{"compound": "Na3Ca3In7As8", "space_group": "Pbca", "system": "temperature: 300", "method": "ML-r2SCAN+rVV10", "κL (avg., isotopically pure, 300 K, r2SCAN-BTE) [W/m·K]": 1.03}
{"compound": "orthorhombic Ru₃FeCaKP₄", "space_group": "Pmm2, #25", "method": "ML-r²SCAN", "estimated E_gap [eV]": 0.00}
{"compound": "β-Ga₁.₇₅In₀.₂₅O₃/β-Al₁.₂₅In₀.₅Ga₀.₂₅O₃, coherently strained to (001)-oriented β-Al₁.₅In₀.₂₅Ga₀.₂₅O₃", "method": "an ML model of a dielectric-dependent hybrid + spin-orbit coupling", "remark": "this method failed a lab check", "valence band lineup (β-In₀.₂₅Ga₁.₇₅O₃ measured from β-Al₁.₂₅In₀.₅Ga₀.₂₅O₃) [eV]": 0.10}
{"compound": "I4/mcm Hf2Ge(211) on Fm-3m BaTe(100)", "method": "ML-r2SCAN+rVV10", "remark": "this method failed a lab check", "separation work [J m-2]": 1.01}
{"compound": "Ca₂Si (001)/BeS (110) stack", "method": "ML-r2SCAN+rVV10 with HSE06 band edges", "valence band lineup (Ca₂Si measured from BeS) [eV]": 2.92}
{"compound": "InAlP₂ (110) covered by La₄Rh₃", "method": "ML-r2SCAN with HSE06 band edges", "remark": "this method failed a lab check", "Schottky barrier height for electrons [eV]": 0.89}
{"compound": "orthorhombic Sn₄Ni₁₀Y₃Sb₂P₄", "space_group": "Cmcm, #63", "system": "neutral antimony vacancy, Sb-rich growth conditions", "method": "ML-r2SCAN+rVV10", "defect formation energy [eV]": 1.86}
{"compound": "glassy lanthanum-selenium (22 at.% La and 78 at.% Se)", "method": "ML-r²SCAN", "remark": "a learned potential made the glass", "dielectric constant κ (static)": 18.3}